Estimates for ideal, clean interfaces

With surrogate r2SCAN+rVV10, we obtain for tetragonal Ti5Si4(001)/rhombohedral IrF3(10-11) (remark: this method failed a lab check: work of separation) a work of separation of 4.46 J/m2.